# Learned estimates of DFT results for possibly hypothetical materials (not first-principles results)

crystal, method, remark, result
single-layer PtTe2 supported on In (101), ML-r²SCAN+rVV10, -, unrelaxed work of separation W_sep 0.6 J m-2
"a-SiO2/(Be,Sn)Ox/a-HfO2 (Be:Sn = 50:50 in the interlayer)", ML-r²SCAN, a learned potential made the glass; this method failed a lab check; the HfO2 is largely crystalline, ΔVth 0.02 V
Ir2Si on Ga2AsSb(001), ML-r²SCAN with HSE06 band edges, this method failed a lab check, Schottky barrier height for electrons 0.2 eV
a-(TiO2)0.693(Na2O)0.17(Bi2O3)0.137, ML-r²SCAN with HSE06's shift, a learned potential made the glass; this method failed a lab check, estimated Tauc gap 3.8 eV